Compound  Symmetry  Method  Remark  top zone-centre optical mode [cm-1]
CaTiN2  P4/nmm  ML-r2SCAN meta-GGA  without LO-TO splitting  836
CsFe2S3  Cmcm  ML-r2SCAN+rVV10  without LO-TO splitting  406
Ag5FeF8  I-4  ML-r2SCAN meta-GGA  without LO-TO splitting  479
GaCo4NiSnSe9  I4mm  ML-r2SCAN meta-GGA  without LO-TO splitting  277
RbUTaO6  R-3m  ML-r2SCAN meta-GGA  without LO-TO splitting  880
ordered MgTe0.25Se0.75  P-43m  ML-r2SCAN+rVV10  without LO-TO splitting  305
NaI  F-43m  ML-r2SCAN+rVV10  without LO-TO splitting  157
Ag3Bi3NpS8  R-3m  ML-r2SCAN meta-GGA  without LO-TO splitting  264
BaPtIn5  P4/mmm  ML-r2SCAN meta-GGA  without LO-TO splitting  155
Ca4TlGa7Si4O24  P-3  ML-r2SCAN meta-GGA  without LO-TO splitting  1040
CsSbS2  C2/c  ML-r2SCAN meta-GGA  without LO-TO splitting  345
Rb4SnSb2SeS6  P63/mmc  ML-r2SCAN+rVV10  without LO-TO splitting  353